Estimated by a model fitted to DFT

wurtzite GaN [P63mc], complex of the N interstitial and Nb on the Ga sublattice at nearest-neighbour separation / ML-estimated HSE06 / energy gain upon Nb_Ga(+1) + N_i(0) → Nb_Ga–N_i(+1): 1.87 eV
monoclinic HfO2, first-neighbour pair formed by a single Re atom replacing Hf and the Al-on-Hf substitution / ML-estimated HSE06 (remark: shallow levels aren't counted) / -1/-2 thermodynamic level (from VBM): 5.01 eV